formula & symmetry & case & functional & remark & result \\
\hline
matlockite-structured LaOCl(001) covered by In(101) & - & - & ML-r2SCAN+rVV10 with HSE06 band edges & - & n-type Schottky barrier height 1.4 eV \\
Pm1 S2 (12-1) & P2_1/c & - & ML-r²SCAN & - & surface energy per unit area 0.7 J/m2 \\
NbSe2(0001) (P6_3/mmc)/SrIn2O4(100) (Pnma) interface & - & - & ML-r2SCAN+rVV10 with HSE06 band edges & this method failed a lab check & n-type Schottky barrier height 2.0 eV \\
Cr1 O4 V1 & C2/c & interstitial H & an ML model of the study of a defect (r2SCAN, against HSE06's band edges) & further charges may be stable & E_f(defect) at E_F = (E_V + E_C)/2 for the most favorable chemical potentials 0.3 eV \\